{"compound": "SrTiO3/SrTi0.5Sn0.5O3 heterojunction on a (001) Ba0.5Sr0.5Zr0.75Ti0.25O3 substrate", "method": "an ML model of a dielectric-dependent hybrid + spin-orbit coupling", "remark": "this method failed a lab check", "valence-band edge of SrTiO3 above that of SrSn0.5Ti0.5O3 [eV]": 0.66}
{"compound": "β-Al1.25In0.25Ga0.5O3/β-In0.25Al0.75GaO3 heterojunction on a (−201) β-Al0.25Ga1.75O3 substrate", "method": "an ML model of a dielectric-dependent hybrid + spin-orbit coupling", "remark": "this method failed a lab check", "valence-band edge of β-Al1.25In0.25Ga0.5O3 above that of β-Al0.75In0.25GaO3 [eV]": -0.17}
{"compound": "β-Ga2O3/β-Ga0.75Al1.25O3 heterojunction on a (−201) β-Ga2O3 substrate", "method": "an ML model of a dielectric-dependent hybrid + spin-orbit coupling", "remark": "this method failed a lab check", "valence-band edge of β-Ga2O3 above that of β-Al1.25Ga0.75O3 [eV]": 0.27}
{"compound": "KNbO3/LaSc0.75Al0.25O3 heterojunction on a (001) GdScO3 substrate", "method": "an ML model of a dielectric-dependent hybrid + spin-orbit coupling", "remark": "this method failed a lab check", "valence-band edge of KNbO3 above that of LaAl0.25Sc0.75O3 [eV]": 0.03}
{"compound": "Ag0.5K0.5TaO3/SrTi0.75Sn0.25O3 heterojunction on a (001) SrZr0.5Ti0.5O3 substrate", "method": "an ML model of a dielectric-dependent hybrid + spin-orbit coupling", "remark": "this method failed a lab check", "valence-band edge of K0.5Ag0.5TaO3 above that of SrSn0.25Ti0.75O3 [eV]": 0.11}
{"compound": "Pb0.5Ba0.5SnO3/PbSn0.75Hf0.25O3 heterojunction on a (001) NaNbO3 substrate", "method": "an ML model of a dielectric-dependent hybrid + spin-orbit coupling", "remark": "this method failed a lab check", "valence-band edge of Ba0.5Pb0.5SnO3 above that of PbHf0.25Sn0.75O3 [eV]": -0.39}
{"compound": "LaGaO3/SrSnO3 heterojunction on a (001) K0.5Ag0.5TaO3 substrate", "method": "an ML model of a dielectric-dependent hybrid + spin-orbit coupling", "remark": "this method failed a lab check", "valence-band edge of LaGaO3 above that of SrSnO3 [eV]": 0.69}
{"compound": "Pb0.5Sr0.5TiO3/PbZrO3 heterojunction on a (001) K0.5Na0.5Ta0.5Nb0.5O3 substrate", "method": "an ML model of a dielectric-dependent hybrid + spin-orbit coupling", "remark": "this method failed a lab check", "valence-band edge of Sr0.5Pb0.5TiO3 above that of PbZrO3 [eV]": 0.17}
{"compound": "β-Al0.25In0.5Ga1.25O3/β-In0.5Al0.5GaO3 heterojunction on a (001) β-Al0.25Ga1.75O3 substrate", "method": "an ML model of a dielectric-dependent hybrid + spin-orbit coupling", "remark": "this method failed a lab check", "valence-band edge of β-Al0.25In0.5Ga1.25O3 above that of β-Al0.5In0.5GaO3 [eV]": -0.05}
{"compound": "β-Al0.75In0.5Ga0.75O3/β-AlGaO3 heterojunction on a (010) β-Al1.25In0.5Ga0.25O3 substrate", "method": "an ML model of a dielectric-dependent hybrid + spin-orbit coupling", "remark": "this method failed a lab check", "valence-band edge of β-Al0.75In0.5Ga0.75O3 above that of β-AlGaO3 [eV]": 0.04}
{"compound": "SrTiO3/Ba0.5Sr0.5Hf0.25Ti0.75O3 heterojunction on a (001) CaZr0.5Ti0.5O3 substrate", "method": "an ML model of a dielectric-dependent hybrid + spin-orbit coupling", "remark": "this method failed a lab check", "valence-band edge of SrTiO3 above that of Ba0.5Sr0.5Hf0.25Ti0.75O3 [eV]": 0.21}
{"compound": "LaSc0.5Al0.5O3/LaGaO3 heterojunction on a (001) NaTaO3 substrate", "method": "an ML model of a dielectric-dependent hybrid + spin-orbit coupling", "remark": "this method failed a lab check", "valence-band edge of LaAl0.5Sc0.5O3 above that of LaGaO3 [eV]": 0.03}